Machine-learning estimates, not calculations

compound & space group & system & theory & remark & result \\
\hline
zircon-type HfSiO4 & - & Si on Hf's site next to Zn on Si's site & ML-estimated HSE06 & - & binding energy (positive if they attract) (Si_Hf(-2) + Zn_Si(-2) → Si_Hf–Zn_Si(-4)) -0.85 eV \\
crystalline InGaZnO4, with Ga and Zn ordered in rows & - & Zr in place of one In atom next to an extra, interstitial N atom & estimated HSE06 & - & pair binding energy at total charge 0 0.94 eV \\
cubic Sc2O3 & Ia-3 & S at an O site beside Na substituting for Sc & estimated HSE06 & - & binding energy, neutral complex from neutral partners 3.6 eV \\
α-Al2O3 & R-3c & substitutional W on the Al site and Na at an interstitial site side by side & ML-HSE06 & - & binding energy of the complex formed via W_Al(+3) + Na_i(+1) → W_Al–Na_i(+4) -1.1 eV \\
Si2N2O & Cmc21 & interstitial F diffusion, orthorhombic, charge +1 & ML-predicted r2SCAN & - & activation energy for migration 1.26 eV \\
wurtzite GaN & - & As in place of one Ga atom next to Ge substituting for Ga & ML-predicted HSE06 & shallow levels aren't counted & transition level above valence band (+3/+1) 1.97 eV \\
4H-SiC & P63mc & B-on-Si substitution as a nearest neighbour of the H_Si substitutional defect & ML-predicted HSE06 & - & reaction energy gain for B_Si(0) + H_Si(-1) → B_Si–H_Si(-1) 0.83 eV \\
anatase TiO2 & I41/amd & F on O's site next to interstitial N & estimated HSE06 & shallow levels aren't counted & transition level above valence band (+4/+3) 1.49 eV \\
low quartz (SiO2) & - & Ag substituting for Si and one Hf atom in place of a host Si atom on neighbouring sites & surrogate HSE06 & - & energy gain upon Ag_Si(-3) + Hf_Si(0) → Ag_Si–Hf_Si(-3) 0.22 eV \\
AlAs & F-43m & P_As with a neighbouring V_As, q = +1, zinc-blende & ML-HSE06 & - & energy barrier for diffusion (excluding formation) 2.93 eV \\
diamond (C) & - & nearest-neighbor pair of a titanium atom occupying a carbon site and boron replacing a carbon atom & ML-predicted HSE06 & - & charge-conserving binding energy for B_C(-1) + Ti_C(0) → B_C–Ti_C(-1) -0.91 eV \\
Hf0.5Zr0.5O2 in hafnia's polar orthorhombic form, with Hf and Zr in alternate (001) planes & - & vacancy on the Hf site next to a Fe interstitial & surrogate HSE06 & shallow levels aren't counted & -1/-2 level, VBM-referenced 2.98 eV \\
ferroelectric orthorhombic HfO2 & - & C on Hf's site next to interstitial Cr & ML-HSE06 & shallow levels aren't counted & transition level above valence band (-5/-6) 5.9 eV \\
β-Ga2O3 & - & Ag_Ga-Hf_Ga pair & ML-predicted HSE06 & - & pair binding energy for a Fermi level at the host's own trapped hole's level -0.2 eV \\
zinc-blende ZnTe & - & Nb_Zn-V_Zn pair [-2] & estimated r2SCAN & - & activation energy for migration 1.6 eV \\
monoclinic ZrO2 & P21/c & one W atom in place of a host Zr atom and substitutional Cl on the O site on neighbouring sites & surrogate HSE06 & - & complex binding energy with E_F at mid-gap -0.18 eV \\
β-Si3N4 & - & Zn_Si-V_N complex & ML-HSE06 & - & stabilization energy of the pair in Zn_Si(-2) + v_N(+1) → Zn_Si–v_N(-1) 3.12 eV \\
SiGe, ordered as zinc blende (the real alloy is random) & - & Ag on Si's site next to Mg on Si's site & ML-HSE06 & - & binding energy (positive if they attract) (Ag_Si(-1) + Mg_Si(-2) → Ag_Si–Mg_Si(-3)) -0.32 eV \\
rutile GeO2 & P42/mnm & Be on Ge's site next to interstitial C & estimated HSE06 & shallow levels aren't counted & location of ε(0/-1) above the valence band edge 3.54 eV \\
BN & - & interstitial Be atoms carrying total charge +2, zinc-blende & ML-predicted r2SCAN & - & diffusion barrier 1.56 eV \\
bixbyite In2O3 & - & complex of indium replacing an oxygen atom and interstitial oxygen & surrogate HSE06 & - & pair binding energy at total charge +3 2.59 eV \\
zinc-blende GaP & F-43m & Ca on Ga's site next to Ti on Ga's site & estimated HSE06 & - & binding energy associated with Ca_Ga(-1) + Ti_Ga(0) → Ca_Ga–Ti_Ga(-1) 0.11 eV \\
Cu2O & Pn-3m & Al on Cu's site next to N on O's site & estimated HSE06 & shallow levels aren't counted & ε(+1/-1) − E_V 1.9 eV \\
α-CaF2 & - & interstitial O atom with S occupying one F site as its nearest neighbour & estimated HSE06 & - & binding energy for S_F(0) + O_i(-1) → S_F–O_i(-1) 2.09 eV \\